ML estimates.

[ML-r2SCAN meta-GGA] MnNi2Pt6 in C2/m: shear modulus = 85 GPa